Within ML-r²SCAN, melt-quenched amorphous (La2O3)0.44(Al2O3)0.284(SiO2)0.276 (remark: a learned potential made the glass) is found to have a formation energy per atom of -3.43 eV atom⁻¹.

Within ML-r²SCAN, amorphous Si60Sr34La6 oxide (remark: a learned potential made the glass) is found to have a formation energy per atom of -3.14 eV atom⁻¹.